compound, space group, case, theory, remark, result
"Ge1−xSnx (x = 0.125)/Si1−xGex (x = 0.53125) interface, coherently strained to (001)-oriented Ge0.9Sn0.1", -, -, ML-HSE06 with spin–orbit coupling, this method failed a lab check, conduction-band offset (Si0.46875Ge0.53125 minus Ge0.875Sn0.125) -0.17 eV
tetragonal Mo2N (101)/tetragonal SnO2 (110), -, -, ML-r²SCAN+rVV10 with HSE06 band edges, this method failed a lab check, electron barrier height -0.37 eV
vanadium tantalum carbide V7Ta2C9, No. 225, (100)-oriented surface, ML-DFT-r2SCAN, -, specific surface energy 1.39 J m-2
DySb2AsSe6, No. 11, -, ML-r²SCAN+rVV10, -, me* 0.29 mₑ
CaIn4P4S, No. 160, "lithium on the calcium site, at the allowed chemical potentials that minimize its formation energy", ML-r²SCAN+rVV10 with HSE06 band edges, further charges may be stable, formation energy ΔEf with the Fermi level at the center of the bandgap 0.44 eV
Al17.9Ta16.4Zr3.8O35.3N26.6 glass, -, -, ML-r²SCAN with HSE06's shift, a learned potential made the glass; this method failed a lab check, estimated Tauc bandgap Eg 3.50 eV
magnesium cadmium sulfide MgCd2S3, No. 44, phosphorus on the sulfur site, "an ML model of the study of a defect (r²SCAN+rVV10, against HSE06's band edges)", further charges may be stable, "formation energy of the defect with the Fermi level at mid-gap, under growth conditions that favour it 1.40 eV"
CuBrF, No. 59, -, ML-DFT-HSE06, -, estimated E_gap 2.54 eV
Au-Ti-Ga compound Au2TiGa, No. 139, (112)-oriented surface, ML-RPBE, -, RPBE-calculated oxygen adsorption energy ΔE_O* -0.98 eV
Cd dissolved in Ir at 800 K, -, -, ML-DFT-r2SCAN, -, segregation free energy at grain boundaries (ΔF_seg) -0.79 eV
Mn2GeO4, No. 122, (101)-oriented surface, ML-r²SCAN+U, -, specific surface energy 0.99 J m-2
Ti5OTa3, No. 160, -, ML-DFT-r2SCAN, -, modulus of elasticity in shear 62 GPa